Properties predicted by machine learning for possibly hypothetical materials (not simulated directly).

ML-r2SCAN+rVV10 gives Zn2Pd in R3m a plasma frequency of 6.60 eV.
ML-r2SCAN+rVV10 with HSE06 band edges predicts that Immm RbO(011) on Fd-3m Si(100) has a valence offset (film less substrate) of -0.47 eV.
ML-r²SCAN gives Mn3Rh4Ag in I4/mmm an estimated band gap of 0.00 eV.
ML-r2SCAN+rVV10 gives the (100) CuGa5Te8 surface in P-42m an ionization energy of 5.13 eV.